# ML estimates for materials that may not exist

compound & space group & theory & magnetization M [Bohr magnetons per atom] \\
\hline
Pt₂InSb₃ & No. 11 & ML-r2SCAN+rVV10 & 0.000 \\
Sr₅GeP₂ & No. 62 & ML-r2SCAN+rVV10 & 0.000 \\
Cu₄ZnV₂O₈ & No. 62 & ML-r2SCAN+U & 0.000 \\
Hf5MnZn4 & P4/mmm & ML-DFT (r2SCAN) & 0.001 \\
BaSr2Hg3Ge3 & P-3m1 & ML-DFT (r2SCAN) & 0.000 \\
Ru₃CoB₃ & No. 62 & ML-DFT (r2SCAN) & 0.001 \\
K₂BaCo(NO₂)₆ & No. 69 & ML-r2SCAN+U & 0.112 \\
YAuZn & No. 186 & ML-DFT (PBEsol) & 0.000 \\